Surrogate-model predictions

Formula & Symmetry & Case & Theory & Result \\
\hline
monoclinic HfO$_2$ & - & Ag–Na defect pair (Ag$_\text{Hf}$–Na$_\text{Hf}$) & ML-estimated HSE & E$_{bind}$ (positive = bound) for Ag$_\text{Hf}^{-}$ + Na$_\text{Hf}^{3-}$ → (Ag$_\text{Hf}$–Na$_\text{Hf}$)$^{4-}$ 0.27 eV \\
beta-Ga$_2$O$_3$ & - & Hf–Sc defect pair (Hf$_\text{Ga}$–Sc$_\text{Ga}$) & surrogate HSE & E$_{bind}$ (positive = bound) for neutral pair from neutral constituents 0.09 eV \\
cuprite (Cu$_2$O) & - & defect pair of a substitutional Na impurity at the Cu site and the vanadium interstitial & ML-predicted HSE & E$_{bind}$ (positive = bound) for neutral pair from neutral constituents 0.23 eV \\
alpha-quartz SiO2 & P3221 & O on Si's site next to a vacancy of Si & ML-predicted HSE & E$_{bind}$ (positive = bound) for Fermi energy at the valence band edge 1.85 eV \\
2H-WS$_2$ & - & C–K defect pair (C$_\text{W}$–K$_\text{W}$) & ML-HSE & E$_{bind}$ (positive = bound) for neutral pair from neutral constituents 2.08 eV \\
ceria (CeO$_2$) & - & La–vacancy defect pair (La$_\text{Ce}$–V$_\text{O}$) & ML-estimated HSE & E$_{bind}$ (positive = bound) for La$_\text{Ce}^{-}$ + V$_\text{O}^{+}$ → (La$_\text{Ce}$–V$_\text{O}$)$^{0}$ 0.48 eV \\
4H-SiC & P6$_3$mc, No. 186 & Al–Zn defect pair (Al$_\text{Si}$–Zn$_\text{Si}$) & ML-estimated HSE & E$_{bind}$ (positive = bound) for neutral pair from neutral constituents 0.28 eV \\
Si & - & Ba–Pd defect pair (Ba$_\text{Si}$–Pd$_\text{Si}$) & ML-predicted HSE & E$_{bind}$ (positive = bound) for Ba$_\text{Si}^{-}$ + Pd$_\text{Si}^{-}$ → (Ba$_\text{Si}$–Pd$_\text{Si}$)$^{2-}$ 1.38 eV \\
h-BN & P63/mmc, hexagonal & Zn-on-B substitution next to a H interstitial defect & ML-HSE & E$_{bind}$ (positive = bound) for Fermi energy at mid-gap 2.56 eV \\
AlN & - & Fe–vacancy defect pair (Fe$_\text{Al}$–V$_\text{N}$) & estimated HSE & E$_{bind}$ (positive = bound) for Fermi energy at the valence band edge -0.09 eV \\
wurtzite BeO & P6$_3$mc, No. 186 & Ga–Na defect pair (Ga$_\text{Be}$–Na$_\text{i}$) & estimated HSE & E$_{bind}$ (positive = bound) for Fermi energy at mid-gap -0.85 eV \\
m-ZrO$_2$ & - & Te–Ti defect pair (Te$_\text{O}$–Ti$_\text{Zr}$) & ML-estimated HSE & E$_{bind}$ (positive = bound) for Fermi level at the host's own trapped hole's level 0.91 eV \\